| compound | symmetry | system | theory | remark | result |
|---|---|---|---|---|---|
| monoclinic Al2O3(100)/mullite-type Bi2Al4O9(100) interface | - | - | ML-r2SCAN+rVV10 | this method failed a lab check | ideal work of separation (W_sep) 0.20 J/m² |
| Sc3CuSn3 | C2/m | - | ML-r²SCAN | - | predicted electronic band gap 0.00 eV |
| TiPdGe on AlGaAs2(110) | - | - | ML-r2SCAN with HSE06 band edges | this method failed a lab check | n-type SBH 0.78 eV |
| sodium potassium copper arsenide (Na3KCu2As2) | I-4 | - | ML-r2SCAN+rVV10 | - | electron effective mass m* 0.30 m₀ |
| bismuth yttrium sulfide (BiY2S3) | P-3m1 | - | ML-HSE06 | - | predicted electronic band gap 0.00 eV |
| Ge32Se47S21 glass | - | - | ML-r2SCAN+rVV10 | a learned potential made the glass | E_form -0.21 eV atom⁻¹ |
| PbSnO3/SrZr0.75Sn0.25O3 on LaLuO3(001) | - | - | an ML model of a dielectric-dependent hybrid+SOC | this method failed a lab check | valence band step from SrZr0.75Sn0.25O3 to PbSnO3 0.96 eV |
| copper titanium telluride (Cu3TiTe4) | Fmm2 | - | ML-r2SCAN+rVV10 | - | bulk elastic modulus 42.9 GPa |
| N4Si3 | P31c | Si monovacancy | ML-r2SCAN with HSE06 band edges | further charges may be stable | charge-state transition level (0/1-) referenced to the VBM 1.83 eV |
| Fm-3m NbN(100) on Fm-3m LiH(100) | - | - | ML-r2SCAN+rVV10 with HSE06 band edges | this method failed a lab check | n-type SBH 0.97 eV |
| strontium magnesium sulfide (SrMg2S3) | P-3m1 | (21-32) facet, from the bulk band edges | ML-r²SCAN | - | E_vac − E_VBM 4.93 eV |
| ordered Mg0.875Zn0.125Se | F-43m | Se diffusing interstitially, path: the easiest | ML-HSE06 on a learned potential's paths | - | E_mig 0.47 eV |